Read every value below as a machine-learned estimate of what the stated method would give, not as a calculation or measurement. Some random noise has been added.

Applied to the interface between Re(0001) and NbN(001) (rock salt structure) containing B at 0.80 monolayer coverage (remark: this method has passed no lab check, and failed one on pairs that react), ML-estimated r²SCAN+rVV10 gives the relaxed film-substrate work of separation as about 2.9 J/m2.
Note on the interface between Mo(110) and LaScO₃(100) (orthorhombic perovskite structure) containing 3.3 Al atoms per square nanometre (remark: this method failed a lab check: a work of adhesion's change between two substrates): relaxed film-substrate work of separation with ML-estimated r²SCAN+rVV10 is 1.3 J/m2.
In the case of Li(110) bonded to Ta₂C(0001) (anti-CdI2 structure) with Cl at a coverage of 0.54 ML in between (remark: not checked against measurements), the work of separation (relaxed, with the impurity staying on whichever surface gives the lower energy) from ML-estimated r2SCAN is 0.8 J/m2.
In the ML-estimated r²SCAN+rVV10 description of a layer of Co(0001) on a substrate of CaF₂(111) (fluorite structure) with 2.6e14 atoms/cm² of Cl sandwiched between them (remark: this method failed a lab check: a work of adhesion's change between two substrates), the work of separation (relaxed separated slabs minus the joined interface, per unit area, with the impurity on its preferred side) is 0.4 J/m2.
Property: work of separation (relaxed separated slabs minus the joined interface, per unit area, with the impurity on its preferred side); system: an interface holding Cl at 0.20 monolayer coverage between Zn(0001) and LiGaO₂(100) (β-NaFeO2 structure) (remark: this method failed a lab check: a work of adhesion's change between two substrates); ML-estimated r²SCAN+rVV10 value: 1.1 J/m2.
For the Ag(111)/Mo-terminated Mo₂B(001) (CuAl2 structure) boundary decorated with an amount of Ti equivalent to 1 ML (remark: this method has passed no lab check, and failed one on pairs that react), the ML-estimated r²SCAN+rVV10 relaxed film-substrate work of separation is about 3.49 J/m2.
Property: work of separation (relaxed, with the impurity staying on whichever surface gives the lower energy); system: the interface between Sn(100) and TaN(101̄1) (ε-TaN structure) containing 1.4e15 atoms/cm² of Mn (remark: not checked against measurements); ML-estimated r2SCAN value: 3.24 J/m2.
We consider the interface between Pt(001) and MgO(110) (rock salt structure) containing 6.0 atoms of O per square nanometre (remark: not checked against measurements), for which the ML-estimated r2SCAN work of separation is about 1.72 J/m2.
The table lists the ML-estimated r²SCAN+rVV10 relaxed work of adhesion for GeO₂(101) (rutile structure) covered first with B at a dose of 7.6e14 cm^-2 and then with Pt(111) (remark: this method failed a lab check: a work of adhesion's change between two substrates) as 2.3 J/m2.
With exchange and correlation described by ML-estimated r2SCAN, the work of adhesion (energy per area to part the interface into relaxed surfaces, leaving the impurity where the energy is lower) for Mo(110) on Pd₂Si(101̄1) (Fe2P structure) with 9.4 atoms of Mg per square nanometre trapped beneath the film (remark: not checked against measurements) is about 2.13 J/m2.
If ML-estimated r2SCAN is used for an overlayer of Pt(111) on La-terminated La₂SiO₅(010) (X1 oxyorthosilicate structure) with H impurities at 4.8e14 cm⁻² at the buried interface (remark: not checked against measurements), the resulting impurity-modified work of separation is 0.8 J/m2.
For the Cr(110)-on-SiO₂(111) (α-cristobalite structure) interface carrying an amount of B equivalent to 0.72 ML (remark: this method failed a lab check: a work of adhesion's change between two substrates), ML-estimated r²SCAN+rVV10 gives the relaxed work of separation (cost per unit area of detaching the film, with the impurity on the more favourable face) as 0.48 J/m2.
For the K(110)/TaN-terminated TaN(101̄1) (tungsten carbide structure) boundary decorated with S at 10.5 atoms per nm² (remark: not checked against measurements), we find the ML-estimated r2SCAN work of separation (relaxed, with the impurity staying on whichever surface gives the lower energy) to be about 1.1 J/m2.
For a system consisting of Tl(0001) in contact with Ti-terminated Ti₂AlN(0001) (211 MAX structure) across an interface containing C at 0.89 monolayer coverage (remark: not checked against measurements), the ML-estimated r2SCAN relaxed separation work (lower of the values for leaving the impurity on the film or on the substrate) is about 1.6 J/m2.
